formula & symmetry & functional & bulk modulus [GPa] \\
\hline
LaZn$_{3}$CrAgAs & P3m1 & ML-r²SCAN & 79 \\